Estimates, from a fitted model

Under ambient conditions, Cd0.3Bi2Hg0.7Se4 has an ML-estimated energy gap of 0.19 electron-volts.
MoS1.67Se0.33 exhibits an ML-estimated E_g of 1.9 eV.
At room temperature, KYTe3O8 has an ML-estimated band gap of 3.7 eV.
Cr2 O4 V1 [C2/m] (RT): ML-estimated bandgap = 1.63 eV